# Properties predicted by machine learning (not calculations)

MoO6Y3 (space group R-3, #148), interchange of one Mo atom and one Y atom, charge: 0 by ML-r2SCAN+U => site-exchange energy for two neighboring atoms 1.12 eV